A fitted model's guesses for possibly hypothetical materials:

[ML-r²SCAN with hybrid band edges] a-Dy2Zr2O7–4H-SiC interface (remark: a learned potential made the glass; this method failed a lab check; 4f levels left out): electron barrier = 0.2 eV
[ML-r²SCAN with hybrid band edges] a-Nb0.9La0.1O2.4–4H-SiC interface (remark: a learned potential made the glass; this method failed a lab check): electron barrier = -0.2 eV
[ML-r²SCAN with hybrid band edges] amorphous Sr0.8Hf0.2O1.2 on Si3Ge (remark: a learned potential made the glass; this method failed a lab check): electron barrier = 1.4 eV
[ML-r²SCAN with hybrid band edges] amorphous Nb0.9Pr0.1O2.4 on monolayer WS2 (remark: a learned potential made the glass; this method failed a lab check; 4f levels left out): electron barrier = 0.1 eV
[ML-r²SCAN with hybrid band edges] a-Mg0.5Sm0.5O1.71N0.19–4H-SiC interface (remark: a learned potential made the glass; this method failed a lab check; 4f levels left out): electron barrier = 0.1 eV
[ML-r²SCAN with hybrid band edges] a-La0.9Mg0.1O1.45–1L MoTe2 interface (remark: a learned potential made the glass; this method failed a lab check): electron barrier = 3.2 eV
[ML-r²SCAN with hybrid band edges] a-Ti0.7Nb0.3O2.15–InGaP2 interface (remark: a learned potential made the glass; this method failed a lab check): electron barrier = 0.6 eV
[ML-r²SCAN with hybrid band edges] a-Ho0.9B0.1O1.5–GaSb interface (remark: a learned potential made the glass; this method failed a lab check; 4f levels left out): electron barrier = 2.2 eV
[ML-r²SCAN with hybrid band edges] a-Zn0.6La0.4O0.87N0.22–GaN interface (remark: a learned potential made the glass; this method failed a lab check): electron barrier = 0.3 eV
[ML-r²SCAN with hybrid band edges] a-Nb0.9Ge0.1O1.49N0.37–GaN interface (remark: a learned potential made the glass; this method failed a lab check): electron barrier = 0.3 eV
[ML-r²SCAN with hybrid band edges] a-Sc0.9Nb0.1O1.6–InGaAs2 interface (remark: a learned potential made the glass; this method failed a lab check): electron barrier = 2.5 eV
[ML-r²SCAN with hybrid band edges] a-In0.7Si0.3O1.41N0.16–1L MoTe2 interface (remark: a learned potential made the glass; this method failed a lab check): electron barrier = -0.6 eV
[ML-r²SCAN with hybrid band edges] a-Si0.8Sc0.2O1.63N0.18–GaSb interface (remark: a learned potential made the glass; this method failed a lab check): electron barrier = 3.4 eV
[ML-r²SCAN with hybrid band edges] a-Ta0.8Y0.2O2.3–GaAs interface (remark: a learned potential made the glass; this method failed a lab check): electron barrier = 1.3 eV
[ML-r²SCAN with hybrid band edges] amorphous B0.5Ba0.5O0.76N0.33 on GaN (remark: a learned potential made the glass; this method failed a lab check): electron barrier = 1.5 eV
[ML-r²SCAN with hybrid band edges] amorphous Sc0.9Si0.1O1.55 on GaN (remark: a learned potential made the glass; this method failed a lab check): electron barrier = 2.0 eV